Approximate values: calculated results with some random noise added.

In the approximate r2SCAN description of Zn in place of Ge or Si at the interface of Si0.75Ge0.25 on Si(001) (1.69×10¹⁴ per cm²) (remark: the alloy is an ordered stand-in), the partition energy ΔE_part (Si0.75Ge0.25 − Si) is -0.18 eV.
In approximate r2SCAN, the association energy (B_Si (q = -1) + N_O (q = +4) → (B_Si–N_O) (q = +3), positive if bound) associated with a N–B defect pair (N_O–B_Si) in hafnium silicate (I41/amd) is 5.01 eV.
Property: E(+4/+3) - E_VBM; system: Cl on O's site next to Sr on Zr's site in monoclinic ZrO2 (P21/c); approximate HSE06 value: 0.26 eV.
When the Mo3Si–SiGe(110) interface is treated with approximate r2SCAN with HSE06 band edges, the hole Schottky barrier is 0.17 eV.
Result for a film of Pm-3m PrHg(110) on R-3c Ba3W2O9(11-23) (remark: this method failed a lab check: a barrier's change between two metals on one substrate; 4f levels left out), approximate r2SCAN+rVV10 with HSE06 band edges level, hole Schottky barrier: about 4.2 eV.
For the Ge/Si0.25Ge0.75(001) heterojunction with an interfacial Ge or Si atom replaced by Zn (impurity sheet density 0.79×10¹⁴ cm⁻²) (remark: the alloy is an ordered stand-in), the interfacial segregation energy relative to bulk Si0.25Ge0.75 expected from approximate r2SCAN is about -0.2 eV.
